compound & space group & case & method & remark & result \\
\hline
face-centered cubic Pd & - & dilute Cr impurity & ML-DFT (r2SCAN) & - & heat of solution from its element -0.69 eV \\
Ta₇VB₈O₃₂ & C222₁, orthorhombic & - & ML-r²SCANh & - & electronic permittivity 4.34 \\
cobalt phosphide CoP₂ & P2₁/c, monoclinic & interstitial hydrogen atom & ML-hybrid DFT (HSE06) & further charges may be stable & transition level above valence band (+1/0) 0.65 eV \\
Pa₃BeCdSb₉O₂₆ & P1, triclinic & - & ML-DFT (r2SCAN) & - & mean electron mass 8.9 electron masses \\
nordenskiöldine (CaSn(BO₃)₂) & - & lanthanum-for-calcium substitution & ML-r²SCAN with HSE06 band edges & further charges may be stable & transition level above valence band (0/-1) 5.20 eV \\
GaGeAs(110) surface & Pmn2₁, orthorhombic & - & an ML model of the study of adsorption in HSE06+D4 (starting from r²SCAN's structures) & - & adsorption energy of H by HSE06+D4 0.28 eV \\
monolayer α-In2Se3 (octahedral In down) on NiSi2(111) & - & - & ML-r²SCAN+rVV10 with HSE06 band edges & this method failed a lab check & electron barrier -0.44 eV \\
KLiCaSiS₄(100) surface & I-4, tetragonal & - & ML-r²SCAN+rVV10 & - & ionization potential 6.30 eV \\